Surrogate-model predictions

surrogate r2SCAN predicts that Ge_i^-2 in Sc2O3 (bixbyite) has a migration energy of 1.45 eV.